Compound; Symmetry; Theory; 33 component of the elastic stiffness tensor in Voigt notation [GPa]
orthorhombic CsKMgH4; Cmcm; ML-r²SCAN; 44
tetragonal Sc3Mg2Ag; P4/mmm; ML-r²SCAN; 70